Machine-learning estimates, not calculations

## trigonal Si$_{3}$N$_{4}$(10$\bar{1}$0)/rutile CoF$_{2}$(100) interface
ML-predicted r2SCAN+rVV10 results
work of separation: 3.35 J/m²

## α-Pt$_{2}$Si(112)/cubic VN(100) interface
ML-predicted r2SCAN+rVV10 results
work of separation: 1.6 J/m²

## Pm-3m TbHg(111) on Fd-3m YPt2(111)
ML-predicted r2SCAN+rVV10 results
work of separation: 3.77 J/m²

## PtCoO$_{2}$(11$\bar{2}$0)/K(110) interface
ML-predicted r2SCAN+rVV10 results
remark: this method has passed no lab check, and failed one on pairs that react
work of separation: 1.28 J/m²